Estimated by a model fitted to DFT

| Formula | Space group | Case | Method | Remark | Result |
|---|---|---|---|---|---|
| sphalerite (ZnS) | - | nearest-neighbor pair of interstitial Co and Mo on the Zn site | ML-estimated HSE06 | shallow levels aren't counted | +3/+2 transition level relative to the CBM (downward) 2.94 eV |
| monoclinic HfO2 | P21/c | complex of a Fe_Hf substitution and a N interstitial | ML-HSE06 | shallow levels aren't counted | E_C − ε(-3/-5) 1.45 eV |
| β-Ga2O3 | - | first-neighbour pair formed by one Ga atom in an interstitial position and a vacancy left by a missing O atom | ML-HSE06 | shallow levels aren't counted | energy of the +1/-1 transition below the conduction band bottom 0 eV |
| quartz-type GeO2 | - | substitutional N on the O site next to the F interstitial | ML-predicted HSE06 | shallow levels aren't counted | distance of the -1/-2 level below the conduction band 0.98 eV |
| 4H-SiC | P63mc | substitutional beryllium on the carbon sublattice paired with sulfur in place of one carbon atom | estimated HSE06 | shallow levels aren't counted | E_C − ε(+1/0) 2.39 eV |
| sinoite (Si2N2O) | - | complex of C on the N sublattice and one S atom in place of a host N atom at nearest-neighbour separation | ML-HSE06 | shallow levels aren't counted | CBM-referenced depth of ε(0/-2) 0.99 eV |
| InGaZnO4 | P2/m | W substituting for Zn paired with Y on the Zn site, an ordered alloy | ML-estimated HSE06 | shallow levels aren't counted | energy of the +4/+3 transition below the conduction band bottom 1.21 eV |
| alpha-Al2O3 | R-3c | single O atom replacing Al directly beside a single Zn atom replacing Al | estimated HSE06 | shallow levels aren't counted | energy of the +3/+2 transition below the conduction band bottom 8.09 eV |